| formula | theory | electron barrier [eV] |
|---|---|---|
| K(110) on SiO2(0001) (quartz structure) | ML-r2SCAN+rVV10 with HSE06 band edges | 0.6 |
| BaO-ended BaZrO$_3$(001) covered by Bi(0001) | ML-r2SCAN+rVV10 with HSE06 band edges | 2.8 |
| BaO-ended BaSnO$_3$(001) covered by Ni(111) | ML-r2SCAN+rVV10 with HSE06 band edges | -0.2 |
| Au(001) on LiGaO2(100) (β-NaFeO2 structure) | ML-r2SCAN+rVV10 with HSE06 band edges | 2.3 |
| AlN(10$\bar{1}$0) covered by Bi(0001) | ML-r2SCAN+rVV10 with HSE06 band edges | 3.2 |
| In(101) on Ti-ended PbTiO3(100) (tetragonal perovskite structure) | ML-r2SCAN+rVV10 with HSE06 band edges | 0.6 |
| rutile-structured SiO$_2$(110) covered by Cd(0001) | ML-r2SCAN+rVV10 with HSE06 band edges | 2.5 |
| LaPO$_4$(010) covered by Zn(0001) | ML-r2SCAN+rVV10 with HSE06 band edges | 3.3 |
| KCl(110) covered by Cr(110) | ML-r2SCAN+rVV10 with HSE06 band edges | 1.7 |
| LaGaO$_3$(120) covered by Bi(0001) | ML-r2SCAN+rVV10 with HSE06 band edges | 2.4 |
| MgSiN$_2$(100) covered by Cr(110) | ML-r2SCAN+rVV10 with HSE06 band edges | 2.8 |
| SrF$_2$(110) covered by Rh(001) | ML-r2SCAN+rVV10 with HSE06 band edges | 4.2 |
| Ta$_2$O$_5$(100) covered by Mo(110) | ML-r2SCAN+rVV10 with HSE06 band edges | 1.0 |
| WO$_3$(001) covered by Ba(110) | ML-r2SCAN+rVV10 with HSE06 band edges | 0.0 |
| Li(110) on In2O3(110) (bixbyite structure) | ML-r2SCAN+rVV10 with HSE06 band edges | -0.6 |
| α-silicon nitride-structured Si$_3$N$_4$(0001) covered by Pd(111) | ML-r2SCAN+rVV10 with HSE06 band edges | 4.4 |